Rough figures, taken from calculations and perturbed at random

Calculations on the Zr-Ca pair (Zr_{Hf}–Ca_{Hf}) in monoclinic hafnium oxide (space group P21/c) with approximate HSE06 (remark: the host may rearrange around Ca_Hf–Zr_Hf(0); the host may rearrange around Ca_Hf(0)) yield a pairing energy for Ca_{Hf}^0 + Zr_{Hf}^0 -> (Ca_{Hf}-Zr_{Hf})^0 (> 0 is attractive) of 0.64 eV.
Calculations on Cr migration by the interstitial mechanism in SiC (space group F-43m) (3C, charge +1, unpaired electrons: 5) with approximate r²SCAN yield a ΔE_m for 3D migration of 3.09 eV.
Calculations on interstitial Ga diffusion in ordered ferroelectric HZO (+1 charge state) with approximate r²SCAN yield an E_mig along [1 0 0] of 1.67 eV.
With approximate HSE06, we obtain for C on N's site next to C on N's site in wurtzite GaN (space group P63mc) a pairing energy for C_{N}^- + C_{N}^- -> (C_{N}-C_{N})^2- (> 0 is attractive) of 0.09 eV.